# Neural-network predictions

Q: What does ML-DFT-r2SCAN give for a neutral Al vacancy in HoIrAl (Pnma) (Al-rich)?
A: The E_form is 2.62 eV.